Students should remember that CaAsS3 has an ML-estimated band gap E_g of 2.53 eV.

In contrast, Ce3Ge2IO8 has an ML-estimated band gap E_g of 0.71 eV.

Short answer: ML-estimated fundamental band gap of Ba0.06Sr1.94B6H4O13 is 6.28 electronvolts.

HgS0.8Se0.2Cl's room-temperature ML-estimated band gap is 3.11 eV.

Likewise, Gd2Te0.2W0.8O6 possesses an ML-estimated forbidden gap of 4.27 eV.

CuGa0.5In0.5S2 sample notes — ML-estimated band gap should be 1.8 electron-volts.

Ba3.3Ce0.7S3 exhibits an ML-estimated band gap energy of 1.37 electron-volts.

ML-estimated band gap of In1.8Y0.2O3 is 3.35 eV at RT.

Lab notebook, p. 12: CuGaS1.88Se0.12, ML-estimated E_g = 2.50 eV

- Na2Cd3Te4: ML-estimated band gap ~ 2.38 eV

The room-temperature ML-estimated fundamental gap of La2Mo0.2W0.8O6 (I-42m) comes to 3.17 eV.